compound & symmetry & theory & real permittivity ε′ at 633 nm \\
\hline
CaTiPF & P4/nmm, tetragonal & ML-r2SCAN & 8 \\
Sc$_{2}$NiP (scandium nickel phosphide) & Amm2, orthorhombic & ML-r2SCAN & 5 \\